Surrogate-model predictions

Within ML-predicted HSE06, Ga substituting for Ti next to Ge on the Sr site in antiferrodistortive SrTiO3 is found to have a binding energy for Ga_Ti(-1) + Ge_Sr(0) → Ga_Ti–Ge_Sr(-1) of 0.07 eV. Within surrogate HSE06, Cd on the Hf sublattice paired with C at an interstitial site at nearest-neighbour distance in m-HfO2 (remark: shallow levels aren't counted) is found to have a transition level above valence band (-1/-2) of 3.7 eV. Within ML-predicted HSE06, P on Ga's site next to a vacancy of Ga in InGaZnO4 [P2/m] (an ordered alloy) is found to have a pair binding energy at total charge +2 of 0.81 eV. Within estimated HSE06, Ag substituting for Zr paired with a Mg atom occupying a Zr site in monoclinic ZrO2 is found to have a binding energy associated with Ag_Zr(-3) + Mg_Zr(-2) → Ag_Zr–Mg_Zr(-5) of -0.83 eV. The Ca_Ge-P_O complex in rutile GeO2 was studied in ML-HSE06, where its binding energy (positive if they attract) (Fermi level at mid-gap) equals 1.69 eV. One Co atom in an interstitial position adjacent to the O interstitial in α-Al2O3 was studied in ML-HSE06 (remark: shallow levels aren't counted), where its ε(+1/0) above the valence band maximum equals 3.49 eV. The Zn-on-Zr substitution and Sc at a site normally held by Zr side by side in Hf0.5Zr0.5O2 in hafnia's polar orthorhombic form, with Hf and Zr in alternate (001) planes was studied in ML-HSE06, where its binding energy of the +1 complex equals 0.8 eV. Within ML-predicted HSE06, a complex of Ge at a La site and a Ni interstitial in hexagonal La2O3 (remark: shallow levels aren't counted) is found to have a transition level above valence band (+2/+1) of 2.58 eV. Within ML-HSE06, silicon at a nitrogen site beside substitutional arsenic on the nitrogen sublattice in wurtzite GaN (remark: shallow levels aren't counted) is found to have an energy of the 0/-1 transition above the valence band top of 1.9 eV. Au on Si's site next to Pt on Si's site in c-Si was studied in surrogate HSE06 (remark: shallow levels aren't counted), where its transition level above valence band (+1/0) equals 0.31 eV. Within ML-estimated HSE06, the Mg_Si-Se_Si pair in 4H-SiC (remark: shallow levels aren't counted) is found to have a charge transition level (-1/-2) below the conduction band minimum of 0.19 eV. Within ML-HSE06, a complex of In substituting for O and the Fe_i defect at nearest-neighbour separation in bixbyite In2O3 (remark: shallow levels aren't counted) is found to have a ε(+1/0) above the valence band maximum of 2.42 eV. Within surrogate HSE06, a single Te atom replacing Ge and the Te_Ge substitutional defect on neighbouring sites in α-Ge is found to have a binding energy (positive if they attract) (Te_Ge(+2) + Te_Ge(+2) + 2 e⁻ → Te_Ge–Te_Ge(+2)) of -0.13 eV. The Ta-on-Ga substitution next to an extra Ga atom between lattice sites in β-Ga2O3 [C2/m] was studied in ML-HSE06 (remark: shallow levels aren't counted), where its transition level below conduction band (+3/+1) equals 0.66 eV. Within estimated HSE06, Cl migration by the interstitial mechanism in Y2O3 [Ia-3] (bixbyite, charge +3) is found to have a migration barrier of 2.14 eV. C on N's site next to interstitial Na in β-Si3N4 was studied in ML-predicted HSE06, where its binding energy (positive if they attract) (C_N(+1) + Na_i(+1) → C_N–Na_i(+2)) equals -0.63 eV.